Approximate values from a learned model for real and hypothetical materials (not simulated directly)

Calculations on Ba2TiO(PO4)2 in Cc with ML-HSE06 yield an estimated smallest direct band-gap energy E_g,dir of 4.65 eV. With ML-r2SCAN, we obtain for RbDy(CO3)2 in C2/c an electron Fröhlich coupling constant of 4.5.